Rough figures, taken from calculations and perturbed at random

formula; case; functional; association energy for Si_La⁺¹ + Hᵢ⁻¹ ⇌ (Si_La–Hᵢ)⁰ (energy released on pairing) [eV]
A-La₂O₃; complex of silicon substituting for lanthanum and the hydrogen interstitial; approximate HSE06 hybrid DFT; 0.45